Predictions of a model fitted to DFT for possibly hypothetical materials.

With ML-r2SCAN meta-GGA, we obtain for Ge$_2$Mo$_3$ [R$\bar{3}$m] a predicted energy gap of 0.00 eV. With ML-r2SCAN with hybrid band edges, we obtain for amorphous TaO$_{1.82}$N$_{0.45}$ on top of SiGe (remark: a learned potential made the glass; this method failed a lab check) a conduction band offset ΔE$_c$ (positive if lower in SiGe) of 0.66 eV. Calculations on Lu3Hf on amorphous HfO2 with ML-r2SCAN meta-GGA (remark: a learned potential made the glass) yield an unrelaxed work of adhesion of 4.14 J/m^2. Calculations on substitutional N on the O site in rhombohedral SmOF with ML-HSE06 hybrid DFT (remark: further charges may be stable; 4f levels left out) yield an acceptor ionization energy (0/-) of 2.31 eV. Calculations on Cr$_5$AgS$_8$ [P2$_1$/m] with ML-HSE06 hybrid DFT yield a predicted energy gap of 1.54 eV. Calculations on amorphous silicon zinc oxide (Si$_{0.76}$Zn$_{0.24}$O$_{1.76}$) with ML-r2SCAN with HSE06's shift (remark: a learned potential made the glass; this method failed a lab check) yield a predicted optical band gap E$_g$ from the Tauc plot of 4.99 eV. With ML-r2SCAN+rVV10 with HSE06 band edges, we obtain for monoclinic ScAl$_3$N$_4$ (010) [wurtzite (11-20)]/hexagonal WS$_2$ (0001), fit 2 a valence band offset ΔE$_v$ (positive if lower in WS$_2$) of -0.75 eV. With ML-r2SCAN meta-GGA, we obtain for ScPt/F-terminated diamond (100) an areal energy density of the interface of -2.67 J/m^2. With ML-r2SCAN meta-GGA, we obtain for a-Ti-Te (49 at.% Te, balance Ti) (remark: a learned potential made the glass) a static k value of 17.9. With ML-r2SCAN+rVV10 with HSE06 band edges, we obtain for Sb$_2$O$_5$ (100) [P2$_1$2$_1$2$_1$] with a tetragonal TaAs (001) overlayer (remark: this method failed a lab check) an n-type Schottky barrier of -0.56 eV. With an ML model of the study of adsorption in HSE06 (starting from r2SCAN's structures), we obtain for a (001)-oriented Mn$_3$ZrAs$_2$ surface [I4mm] a Cl adsorption energy (HSE06) of -1.87 eV. With ML-r2SCAN+U and HSE06, we obtain for SrCuGe2O6 [C2/c] a static ε$_r$ of 9.0. With ML-r2SCAN meta-GGA, we obtain for amorphous Ti56Al24Ta20 oxide (remark: a learned potential made the glass) a predicted band gap E$_g$ including band-tail states of 2.99 eV. Calculations on SnRhNiSc [F$\bar{4}$3m] with ML-r2SCAN meta-GGA yield a G of 51 GPa. Calculations on a (10$\bar{1}$4)-oriented Ga$_3$Se$_4$ surface [R$\bar{3}$m] with ML-r2SCAN meta-GGA yield a r²SCAN ΔE$_{ads}$(H) of 0.05 eV. Calculations on a-Ge-Se-Te (20 at.% Se and 15 at.% Te, balance Ge) with ML-r2SCAN+rVV10 (remark: a learned potential made the glass) yield an elastic modulus (E) of 44.2 GPa. With ML-r2SCAN+U, we obtain for SrBiCdFeO6 [Pc] an effective mass of a hole (m*$_h$) of 2.43 m_0. With an ML model of a learned potential, we obtain for amorphous Si55La45 oxynitride with 10% N a ρ of 4.45 g/cc. Calculations on GaHf$_3$ [P4$_2$/n] with ML-r2SCAN+rVV10 yield a G of 59 GPa. With ML-r2SCAN meta-GGA, we obtain for PtCs$_6$F$_{12}$ [R$\bar{3}$] a ħω_p of 0.27 eV. With ML-r2SCAN+rVV10, we obtain for the (001) surface of VSeCl [P21/m] a work function Φ of 5.81 eV. With ML-r2SCAN meta-GGA, we obtain for HfGa$_5$Lu$_3$O$_{14}$ [C2/c] a m$_e$* of 0.38 m_0. With ML-r2SCAN+rVV10, we obtain for a (211)-oriented BiAu$_3$Ca$_4$ surface [I4/mmm] a work function Φ of 3.03 eV. With ML-r2SCAN meta-GGA, we obtain for Cu$_2$Co$_3$ [Cmcm] a predicted energy gap of 0.00 eV. With ML-HSE06 + spin-orbit coupling, we obtain for the In$_{0.125}$Al$_{0.125}$Ga$_{0.75}$As/GaP$_{1-x}$Sb$_x$ (x = 0.1875) interface, strained to ZnS (001) (remark: this method failed a lab check) a conduction band offset ΔE$_c$ (positive if lower in In$_{0.125}$Al$_{0.125}$Ga$_{0.75}$As) of 0.04 eV. Calculations on Cs2TcF6 [P-3m1] with ML-r2SCAN and HSE06 yield an optical dielectric constant of 2.33. Calculations on CoFeP$_2$ [Cmcm] with ML-r2SCAN meta-GGA yield a formation energy of -0.40 eV/atom. With ML-r2SCAN+rVV10, we obtain for TiPbSr$_2$O$_6$ [Fm$\bar{3}$m] a G of 86 GPa. With ML-r2SCAN meta-GGA, we obtain for Ru and Ge on each other's sites in Cr5Ge7B3Ru7 [C2/m] (charge: 0) an energy cost of swapping two nearby atoms of 1.80 eV. With ML-r2SCAN meta-GGA, we obtain for a neutral Co vacancy defect in CoZr$_2$Sb$_2$ [P6$_3$mc] (Co-rich conditions) an E$_{form}$ of 0.18 eV. With ML-r2SCAN+rVV10 with HSE06 band edges, we obtain for substitutional Te on the As site in MgSr$_2$As$_2$ [Cmc2$_1$] (remark: further charges may be stable) a transition level ε(+/0) measured from the VBM of 1.80 eV. Calculations on a neutral Cu vacancy in Nd4CuPt3Au4 [C2/m] (Cu-rich) with ML-r2SCAN meta-GGA yield an E$_{form}$ of 0.54 eV.